Neural-network predictions for materials that may not exist.

zirconium zinc tellurium oxide glass (Zr0.77Zn0.15Te0.08O1.85) | ML-r2SCAN with HSE06's shift (remark: a learned potential made the glass; this method failed a lab check) | estimated band gap energy by the Tauc method 4.61 eV
silicon aluminum niobium oxide glass (Si0.8Al0.11Nb0.09O1.99) | ML-r2SCAN with HSE06's shift (remark: a learned potential made the glass; this method failed a lab check) | estimated band gap energy by the Tauc method 4.93 eV
amorphous Al63Co37 oxynitride with 59% N | ML-r2SCAN with HSE06's shift (remark: a learned potential made the glass; this method failed a lab check) | estimated band gap energy by the Tauc method 3.30 eV
AlZrHfYON glass (29.2 at.% Al, 6.6 at.% Zr, 2.9 at.% Hf, 2.5 at.% Y, 43.5 at.% O and 15.3 at.% N) | ML-r2SCAN with HSE06's shift (remark: a learned potential made the glass; this method failed a lab check) | estimated band gap energy by the Tauc method 4.19 eV